ML-r²SCAN gives non-crystalline Mg/Al-doped GeO₂ (9 cation % Mg and 8 cation % Al) (remark: a learned potential made the glass) an energy of formation (E_form) of -2.23 eV/atom.
ML-r²SCAN gives non-crystalline La₂₈Si₁₁Ta₁.₆O₄₂.₂N₁₇.₂ (remark: a learned potential made the glass) an energy of formation (E_form) of -2.81 eV/atom.
ML-r2SCAN+D3 predicts that non-crystalline germanium-silicon-antimony-tellurium (37 at.% Ge, 10 at.% Si, 7 at.% Sb and 46 at.% Te) (remark: a learned potential made the glass) has an energy of formation (E_form) of 0.07 eV/atom.
ML-r²SCAN gives non-crystalline Si-Sc-Mg-O (cation ratio Si:Sc:Mg = 64:24:12) (remark: a learned potential made the glass) an energy of formation (E_form) of -3.08 eV/atom.
ML-r2SCAN+D3 predicts that amorphous Ge23Si24As10Te35Se8 (remark: a learned potential made the glass) has an energy of formation (E_form) of 0.03 eV/atom.
ML-r²SCAN gives amorphous Ta48Ti36La16 oxide (remark: a learned potential made the glass) an energy of formation (E_form) of -2.95 eV/atom.
ML-r2SCAN+D3 predicts that non-crystalline gallium-arsenic-selenium (16 at.% Ga, 23 at.% As and 61 at.% Se) (remark: a learned potential made the glass) has an energy of formation (E_form) of -0.24 eV/atom.
ML-r2SCAN+D3 gives amorphous Sb20Si16Ge8Te32Se24 (remark: a learned potential made the glass) an energy of formation (E_form) of -0.09 eV/atom.
ML-r²SCAN predicts that non-crystalline Ga₂₄.₃Ti₁₆.₉O₃₆.₅N₂₂.₄ (remark: a learned potential made the glass) has an energy of formation (E_form) of -1.88 eV/atom.
ML-r2SCAN+D3 gives non-crystalline arsenic-tellurium-selenium-sulfur (37 at.% As, 49 at.% Te, 6 at.% Se and 8 at.% S) (remark: a learned potential made the glass) an energy of formation (E_form) of 0.09 eV/atom.
ML-r²SCAN predicts that non-crystalline Ta-Si-Al-O (cation ratio Ta:Si:Al = 49:35:16) (remark: a learned potential made the glass) has an energy of formation (E_form) of -2.95 eV/atom.
ML-r2SCAN+D3 predicts that amorphous Ge27As23Si7Se43 (remark: a learned potential made the glass) has an energy of formation (E_form) of -0.10 eV/atom.
ML-r²SCAN gives amorphous Si52Al44Ti4 oxide (remark: a learned potential made the glass) an energy of formation (E_form) of -2.99 eV/atom.
ML-r2SCAN+D3 predicts that non-crystalline gallium-germanium-antimony-tellurium-selenium (19 at.% Ga, 17 at.% Ge, 19 at.% Sb, 39 at.% Te and 6 at.% Se) (remark: a learned potential made the glass) has an energy of formation (E_form) of -0.11 eV/atom.
ML-r2SCAN+D3 predicts that non-crystalline silicon-arsenic-antimony-tellurium (19 at.% Si, 9 at.% As, 29 at.% Sb and 43 at.% Te) (remark: a learned potential made the glass) has an energy of formation (E_form) of 0.05 eV/atom.
ML-r²SCAN predicts that non-crystalline Si-Al-O (cation ratio Si:Al = 50:50) (remark: a learned potential made the glass) has an energy of formation (E_form) of -2.99 eV/atom.
ML-r2SCAN+D3 gives non-crystalline germanium-arsenic-tellurium-selenium (11 at.% Ge, 4 at.% As, 44 at.% Te and 41 at.% Se) (remark: a learned potential made the glass) an energy of formation (E_form) of 0.01 eV/atom.
ML-r2SCAN+D3 predicts that non-crystalline silicon-antimony-tellurium (8 at.% Si, 6 at.% Sb and 86 at.% Te) (remark: a learned potential made the glass) has an energy of formation (E_form) of 0.08 eV/atom.
ML-r²SCAN predicts that amorphous S51Mg49 oxynitride with 20% N (remark: a learned potential made the glass) has an energy of formation (E_form) of -2.22 eV/atom.
ML-r²SCAN predicts that non-crystalline Si₃₁.₈Ti₄.₃O₄₇.₃N₁₆.₆ (remark: a learned potential made the glass) has an energy of formation (E_form) of -2.36 eV/atom.
ML-r2SCAN+D3 predicts that amorphous Ga7Ge6S52Se35 (remark: a learned potential made the glass) has an energy of formation (E_form) of -0.07 eV/atom.
ML-r²SCAN predicts that non-crystalline Si₂₃.₈Sr₉.₃Ta₄.₁O₅₄N₈.₈ (remark: a learned potential made the glass) has an energy of formation (E_form) of -2.74 eV/atom.
ML-r2SCAN+D3 predicts that non-crystalline germanium-arsenic-tellurium (36 at.% Ge, 11 at.% As and 53 at.% Te) (remark: a learned potential made the glass) has an energy of formation (E_form) of 0.08 eV/atom.
ML-r²SCAN gives amorphous Al41Si38Ta21 oxide (remark: a learned potential made the glass) an energy of formation (E_form) of -2.99 eV/atom.